{"formula": "amorphous Zr35C65 at 1.854 g/cm³", "xc": "ML-r2SCAN+rVV10", "remark": "a learned potential made the glass", "tensile modulus [GPa]": 140}
{"formula": "a-Hf0.63Ca0.23Zn0.14O0.487N0.762", "xc": "ML-r2SCAN+rVV10", "remark": "a learned potential made the glass", "tensile modulus [GPa]": 125}